K₈Rb₄InGa₃As₈ in Pccm, #49 by ML-r²SCAN+rVV10 => shear modulus 11.0 GPa
potassium tantalate/LaAl₀.₅Sc₀.₅O₃ heterojunction, (001) orientation, at the in-plane lattice constant of BaTiO₃ by an ML model of a dielectric-dependent hybrid with spin–orbit coupling (remark: this method failed a lab check) => valence band discontinuity ΔE_v (positive if higher in KTaO₃) -0.07 eV
non-crystalline Si₀.₃₈La₀.₃₆Ti₀.₁₉Ta₀.₀₇Ox by an ML model of a learned potential => ρ 4.66 g/cm^3
Mg₂In₃VS₈ in R3̄m, #166, neutral indium vacancy (Vac(In)), In-rich limit by ML-DFT (r2SCAN) => E_form 3.92 eV
In₀.₈₁₂₅Ga₀.₁₈₇₅As/In₀.₆₈₇₅Al₀.₃₁₂₅As₀.₂₅P₀.₇₅ heterojunction, (001) orientation, at the in-plane lattice constant of In₀.₉₃₇₅Al₀.₀₆₂₅As by ML-HSE06 with spin–orbit coupling (remark: this method failed a lab check) => valence band discontinuity ΔE_v (positive if higher in In₀.₈₁₂₅Ga₀.₁₈₇₅As) 0.25 eV
amorphous SiO2/HfO2 with an oxide layer of 50% Al and 50% Mo by ML-DFT (r2SCAN) (remark: a learned potential made the glass; this method failed a lab check; the HfO2 is largely crystalline) => gate threshold voltage shift 0.028 V
RbNaBi₂Cl₈ in Pnma, #62 by ML-DFT (r2SCAN) => enthalpy of formation -1.53 eV per atom
Y2Ni6SiB in R-3m, B migration by the interstitial mechanism, path: the easiest by ML-r²SCAN on a learned potential's paths => diffusion barrier 1.15 eV